A fitted model's guesses for known or invented materials

ML-r2SCAN+rVV10 with HSE06 band edges run on In(101) in contact with Ta3N5(011) finished: Schottky barrier to the conduction band = -0.02 eV
ML-r2SCAN+rVV10 with HSE06 band edges run on Ir(111) in contact with Li2O(111) finished: Schottky barrier to the conduction band = 5.47 eV
ML-r2SCAN+rVV10 with HSE06 band edges run on Nb(110) in contact with Ta2O5(100) finished: Schottky barrier to the conduction band = 0.85 eV
ML-r2SCAN+rVV10 with HSE06 band edges run on Rh(001) in contact with Sr-terminated SrHfO3(010) finished: Schottky barrier to the conduction band = 2.66 eV